Machine-learning estimates, not calculations

ML-estimated HSE06 run on alpha-Ge, nearest-neighbour pair of a vacancy on the Ge sublattice and one Zn atom in place of a host Ge atom finished: binding energy of the 0 complex = 1.34 eV
ML-predicted HSE06 run on 3C-SiC in F-43m, single Ag atom replacing C next to the Se_Si substitutional defect (remark: shallow levels aren't counted) finished: transition level above valence band (0/-1) = 1.45 eV